Surrogate-model predictions

crystal  symmetry  case  theory  remark  result
Al₂O₃  #167  C hopping between interstitial positions, corundum, neutral  estimated HSE  -  migration barrier 2.48 eV
4H-SiC  P63mc  Ca on C's site next to interstitial N  ML-predicted HSE  shallow levels aren't counted  (0/+1) thermodynamic transition level above the valence band edge 1.41 eV
α-quartz SiO₂  -  Ge_Si-Feᵢ pair  surrogate HSE  -  pair binding energy for (Ge_Si–Feᵢ)[−1] from Ge_Si[−1] + Feᵢ[0] (positive = bound) 0.69 eV
wurtzite AlN  #186  Al_N-As_N pair  estimated HSE  -  pair binding energy for (Al_N–As_N)[+1] from Al_N[+1] + As_N[0] (positive = bound) 1.06 eV
β-Ga₂O₃  -  Ag_Ga-As_Ga pair  estimated HSE  shallow levels aren't counted  (−2/0) thermodynamic transition level above the valence band edge 3.67 eV
polar orthorhombic HfO₂  #29  Be_Hf-Na_Hf pair  ML-HSE  -  pair binding energy for (Be_Hf–Na_Hf)[−2] from Be_Hf[−1] + Na_Hf[−1] (positive = bound) 1.45 eV
Si  #227  V_Si-mediated Ba_Si diffusion, diamond-cubic, +2 charge state  ML-r²SCAN  -  migration barrier 2.45 eV